Approximate values from a learned model for possibly hypothetical materials:

[ML-r²SCAN with HSE06's shift] amorphous Hf55Co23Cu22 oxide (remark: a learned potential made the glass; this method failed a lab check): predicted Tauc gap = 4.03 eV
[ML-r²SCAN+rVV10] ScPt (110) deposited on TiNiSn (110) (remark: this method failed a lab check): work of separation = 3.01 J/m²
[ML-r²SCAN+rVV10 with HSE06 band edges] TbZn (100)/Ag2BaS2 (10-11) (remark: this method failed a lab check; 4f levels left out): Schottky barrier height for electrons = -0.14 eV
[ML-DFT-r2SCAN] Na5Nb2F13 (C2/m) (remark: without LO-TO splitting): highest-frequency Γ mode without LO–TO splitting = 609 cm⁻¹
[ML-DFT-r2SCAN] SrGa2Ag2SbPd2 (C2): modulus of rigidity (G) = 22.0 GPa
[ML-DFT-r2SCAN] amorphous B-O (10 at.% O, balance B, ρ = 2.376 g/cm³) (remark: a learned potential made the glass): static relative permittivity = 15.3
[ML-DFT-HSE06] CsNb3O8 (Cmcm), Mo substituting for Nb (remark: further charges may be stable): (+1/0) level relative to the valence band maximum = 3.13 eV
[ML-DFT-r2SCAN] SrHf on amorphous ZrO2 with 4.5 O/nm² between them (remark: a learned potential made the glass; this method failed a lab check): effective metal work function = 3.48 eV
[ML-r²SCAN with HSE06 band edges] Ba4HfIr2O12 (R-3m), Fe on Ir's site (remark: further charges may be stable): (0/−1) level relative to the valence band maximum = 0.95 eV
[ML-DFT-r2SCAN] Ba3Ca2Ag4 (C2/m): predicted bandgap energy = 0.00 eV
[ML-r²SCAN with HSE06 band edges] HgP2 (Pna21), N on P's site, in the growth that favours it most (remark: further charges may be stable): ΔHf (EF = E_VBM + Eg/2) = 1.91 eV
[ML-r²SCAN with HSE06 band edges] Fe3Pt on AlGaN2(000-1) (remark: this method failed a lab check): Schottky barrier height for electrons = 2.24 eV
[ML-RPBE] Ga7Fe9Tc7Mo9 (P-3m1), (10-11) face: RPBE adsorption energy of CH3 = 0.27 eV
[ML-r²SCAN+rVV10 with HSE06 band edges] Pt (001) on NaTaO3 (010): Schottky barrier height for electrons = 1.13 eV
[ML-HSE06 + spin-orbit coupling] Ga0.5625In0.4375As/AlSb0.5As0.5 heterojunction, coherently strained to (110)-oriented AlAs0.25Sb0.75 (remark: this method failed a lab check): conduction band lineup (second layer measured from the first layer) = 1.20 eV
[ML-r²SCAN with HSE06's shift] amorphous Ti0.76B0.14Zr0.1O1.93 (remark: a learned potential made the glass; this method failed a lab check): predicted Tauc gap = 4.06 eV
[ML-r²SCAN with HSE06 band edges] B6O (R-3m), C substituting for O (remark: further charges may be stable): (0/−1) level relative to the valence band maximum = 2.16 eV
[ML-DFT-r2SCAN] amorphous boron yttrium tantalum oxynitride (Y/(B+Y+Ta) = 0.21, Ta/(B+Y+Ta) = 0.03, N/(N+O) = 0.19) (remark: a learned potential made the glass): static relative permittivity = 8.0
[ML-r²SCAN+rVV10] TlBa2Nb3O10 (P4/mmm), (001) face: VBM depth below vacuum = 5.98 eV
[ML-r²SCAN+rVV10] a-Nb2O5-Bi2O3 (molar ratio 72:28) (remark: a learned potential made the glass): modulus of elasticity = 62 GPa
[ML-r²SCAN with HSE06 band edges] CaGaAlSe4 (P4/nbm), Ga-on-Ca antisite defect, growth conditions giving the lowest defect formation energy (remark: further charges may be stable): ΔHf (EF = E_VBM + Eg/2) = 1.29 eV
[ML-DFT-r2SCAN] MgNi2F6 (P42/mnm): predicted bandgap energy = 3.53 eV
[ML-DFT-PBEsol] Ti3Mg2O (P4132): heat of formation = -0.86 eV/atom
[ML-r²SCAN+U] KLuMnWO6 (P21), (001) face: specific surface energy = 0.55 J/m²
[ML-DFT-HSE06] Ga4CaTe7 (Ama2): predicted bandgap energy = 1.50 eV
[ML-r²SCAN and r²SCAN+rVV10] K3TbEr2Br12 (P-1): total (electronic + ionic) dielectric constant = 6.6
[ML-DFT-HSE06] NaCs2TaSi4O12 (P2/c): predicted bandgap energy = 6.23 eV
[ML-DFT-r2SCAN] H in Ag at 600 K: Gibbs energy of GB segregation = 0.00 eV
[ML-DFT-r2SCAN] MgGaSi (Pnma), (112) face: work function = 4.05 eV
[ML-DFT-r2SCAN] Sc4FeNiGe3Sb3 (Cmm2): plasma frequency = 2.35 eV
[ML-r²SCAN+rVV10] InRuO3 (P-1): modulus of rigidity (G) = 71 GPa
[ML-DFT-r2SCAN] Sr3Ti4 (Immm): plasma frequency = 1.83 eV